Estimates for ideal, clean interfaces

compound  theory  remark  work of separation [J m-2]
InP(110) [F-43m]/TlBiS2(10-14) [R-3m]  ML-r²SCAN+rVV10  -  0.83
Tm(0001) [P6_3/mmc]/Co2MnSi(111) [Fm-3m]  ML-r²SCAN+rVV10  -  4.3
film of Mg(0001) on YSi(111)  ML-r²SCAN+rVV10  this method has passed no lab check, and failed one on pairs that react  1.35
C2/m TiO(20-1) on Fddd TiSi2(001)  ML-r²SCAN+rVV10  -  2.68
NbSi2(0001) [P6_222]/HfTe5(010) [Cmcm]  ML-r²SCAN+rVV10  -  0.96
YbSi2(10-11) [P6/mmm]/TiAlN2(110) [P4/mmm] [rock salt (100)]  ML-r²SCAN+rVV10  -  1.12
TiB2(0001) [P6/mmm]/6H SiC(10-10)  ML-r²SCAN+rVV10  this method failed a lab check: work of separation  5.85
Ag3PS4(100) [Pmn2_1]/Ca4Sb2O(001) [I4/mmm]  ML-r²SCAN+rVV10  -  0.88
ScSb(100) [Fm-3m]/Nb4N5(100) [I4/m]  ML-r²SCAN+rVV10  -  1.47
ZnSe2(100) [Pa-3]/BaS(100) [Fm-3m]  ML-r²SCAN+rVV10  -  0.47
ZnSb(100) [Pbca]/BaO(100) [Fm-3m]  ML-r²SCAN+rVV10  -  0.4
Pm-3m YAg(110) on P-4m2 AlInAs2(112) [zincblende (110)]  ML-r²SCAN+rVV10  this method failed a lab check: work of separation  1.78
CuTe(001) [Pmmn]/CuPN2(110) [I-42d]  ML-r²SCAN+rVV10  this method failed a lab check: work of separation  0.54
Ti3B4(001) [Immm]/BiInO3(100) [Pna2_1]  ML-r²SCAN+rVV10  this method failed a lab check: work of separation  2.97
Er2O2Se(0001) [P-3m1]/Ca4P2O(110) [I4/mmm]  ML-r²SCAN+rVV10  -  0.64
NiAs(10-11) [P6_3/mmc]/Pt2Ge3(100) [Pnma]  ML-r²SCAN+rVV10  -  2.3
Th(100) [Fm-3m]/AlNbO4(001) [C2/m]  ML-r²SCAN+rVV10  this method failed a lab check: work of separation  1.28
WP2(021) [Cmc2_1]/Tm(0001) [P6_3/mmc]  ML-r²SCAN+rVV10  -  4
film of Pb(111) on C-ended Ti3AlC(001)  ML-r²SCAN+rVV10  this method has passed no lab check, and failed one on pairs that react  1.65
Imm2 Cu2GeTe3(010) on I4/mmm ZrAl3(101)  ML-r²SCAN+rVV10  -  1.61
Pm-3m BaSnO3(100) on Fm-3m LaN(100)  ML-r²SCAN+rVV10  -  1.87
La(100) [Fm-3m]/HfO2(111) [Fm-3m]  ML-r²SCAN+rVV10  this method failed a lab check: work of separation  1.44
Pnnm OsAs2(010) on I4/mcm TlInSe2(100)  ML-r²SCAN+rVV10  -  0.97
TmNiSb(110) [F-43m]/SnO2(110) [P4_2/mnm]  ML-r²SCAN+rVV10  -  1.88
ZrTe3(001) [P2_1/m]/CoPt(001) [P4/mmm]  ML-r²SCAN+rVV10  -  1.86
P63/mmc Re(0001) on Pm-3m Ti3AlN(110)  ML-r²SCAN+rVV10  -  4.68
Ti2AlN(0001) [P6_3/mmc]/LaMg3(111) [Fm-3m]  ML-r²SCAN+rVV10  -  2.79
Mg(0001) [P6_3/mmc]/CsCl(110) [Pm-3m]  ML-r²SCAN+rVV10  this method failed a lab check: work of separation  0.21
TmTl(110) [Pm-3m]/KPrS2(10-14) [R-3m]  ML-r²SCAN+rVV10  this method failed a lab check: work of separation  0.82
Ta4AlC3(0001) [P6_3/mmc]/Tl(0001) [P6_3/mmc]  ML-r²SCAN+rVV10  -  2.22
Al(110) [Fm-3m]/RuSb2(110) [Pnnm]  ML-r²SCAN+rVV10  this method failed a lab check: work of separation  1.47
ThN(100) [Fm-3m]/PtSi(011) [Pnma]  ML-r²SCAN+rVV10  -  2.67